Estimates from a network trained on simulations for materials that may not exist (not simulated directly).

At the ML-r2SCAN+rVV10 level, the (0001) face of GdBrF2 in R-3m, no. 166 shows an estimated gap at face of 3.97 eV. At the ML-DFT (r2SCAN) level, the (101) surface of CdSiAs2 in I-42d shows an estimated gap at face of 0.95 eV.